| Compound | Functional | Remark | ΔE_f [eV per atom] |
|---|---|---|---|
| amorphous Ge33As15Te52 | ML-r²SCAN+rVV10 | a learned potential made the glass | 0.07 |